Estimates for ideal, clean interfaces

tetragonal MnO₂(100)/cubic Ge(111) stack | surrogate r2SCAN+rVV10 | ideal work of separation (W_sep): 1.62 J m-2
ζ-Fe2N-type W₂C(010)/hexagonal Ta₃AlC₂(0001) stack | surrogate r2SCAN+rVV10 | ideal work of separation (W_sep): 5.66 J m-2